Estimates for ideal, clean interfaces

Task: estimate the estimated r2SCAN+rVV10 result for MgPd(100) (Pm-3m) deposited on BaHBr(001) (P4/nmm) (remark: this method failed a lab check: work of separation).
Answer: ideal work of separation (W_sep) 0.72 J m-2

Task: estimate the estimated r2SCAN+rVV10 result for R-3m RbHoSe2(10-11) on R-3m Ba2NF(10-14).
Answer: ideal work of separation (W_sep) 0.53 J m-2

Task: estimate the estimated r2SCAN+rVV10 result for Nb3B2(110) (P4/mbm) deposited on TiTe2(0001) (P-3m1).
Answer: ideal work of separation (W_sep) 1.9 J m-2

Q: What does estimated r2SCAN+rVV10 give for HfH2(101) (I4/mmm) deposited on SrSiO3(11-1) (C2/c) (remark: this method failed a lab check: work of separation)?
A: The ideal work of separation (W_sep) is 0.83 J m-2.

Q: What does estimated r2SCAN+rVV10 give for VTc(111) (Pm-3m) deposited on Ta2Ni(110) (I4/mcm)?
A: The ideal work of separation (W_sep) is 5.26 J m-2.

Task: estimate the estimated r2SCAN+rVV10 result for MgAl2Se4(0001) (R-3m) deposited on RbDyO2(10-14) (R-3m).
Answer: ideal work of separation (W_sep) 0.32 J m-2

Q: What does estimated r2SCAN+rVV10 give for TiB2(10-12) (P6/mmm) deposited on GeO2(110) (P42/mnm) (remark: this method failed a lab check: work of separation)?
A: The ideal work of separation (W_sep) is 3.82 J m-2.

Task: estimate the estimated r2SCAN+rVV10 result for Li(110) on LaScO3(010) (orthorhombic perovskite structure) (remark: this method failed a lab check: a work of adhesion's change between two substrates).
Answer: separation work 1.91 J m-2